Estimated by a model fitted to DFT

## CoPt(001) on top of antimony telluride (0001)
surrogate r2SCAN+rVV10 results
remark: this method failed a lab check: work of separation
interface separation energy: 2.23 J m-2

## Fe(110) on TaN(11−20) (ε-TaN structure)
surrogate r2SCAN+rVV10 results
remark: this method has passed no lab check, and failed one on pairs that react
work of interfacial separation per unit area: 3.18 J m-2

## copper germanium telluride (010) on top of VFeSb(100)
surrogate r2SCAN+rVV10 results
remark: this method failed a lab check: work of separation
interface separation energy: 1.33 J m-2

## SRO(010) on top of tetragonal hafnium oxide (001)
surrogate r2SCAN+rVV10 results
remark: this method failed a lab check: work of separation
interface separation energy: 1.26 J m-2

## germanium difluoride (011) on top of yttrium platinum antimonide (110)
surrogate r2SCAN+rVV10 results
interface separation energy: 1.13 J m-2

## ruthenium(0001) on top of Pd3Te2(010)
surrogate r2SCAN+rVV10 results
interface separation energy: 2.77 J m-2

## magnesium iodide (01-11) on top of PdP2O6(210)
surrogate r2SCAN+rVV10 results
interface separation energy: 1.39 J m-2

## Cmc21 Si2N2O(110) on R-3c ScBO3(10-11)
surrogate r2SCAN+rVV10 results
interface separation energy: 1.83 J m-2

## actinium(110) on top of YNiBi(110)
surrogate r2SCAN+rVV10 results
remark: this method failed a lab check: work of separation
interface separation energy: 1.66 J m-2

## rubidium fluoride (100) on top of AlInN2(110) [wurtzite (10-10)]
surrogate r2SCAN+rVV10 results
interface separation energy: 0.84 J m-2

## zinc rhodium oxide (100) on top of lead chlorofluoride (001)
surrogate r2SCAN+rVV10 results
interface separation energy: 1.06 J m-2

## Cu3Al(001) on top of hexagonal gallium nitride (11-20)
surrogate r2SCAN+rVV10 results
remark: this method failed a lab check: work of separation
interface separation energy: 1.7 J m-2

## FeNi(001) on top of nickel monosilicide (111)
surrogate r2SCAN+rVV10 results
interface separation energy: 4.38 J m-2

## trichromium silicide (100) on top of praseodymium oxychloride (001)
surrogate r2SCAN+rVV10 results
remark: this method failed a lab check: work of separation
interface separation energy: 0.68 J m-2

## I4/mmm BaO2(001) on C2/m Sc2Si2O7(110)
surrogate r2SCAN+rVV10 results
interface separation energy: 0.65 J m-2

## lithium(110)–barium oxide (110) interface
surrogate r2SCAN+rVV10 results
remark: this method failed a lab check: a work of adhesion's change between two substrates
work of interfacial separation per unit area: 1.22 J m-2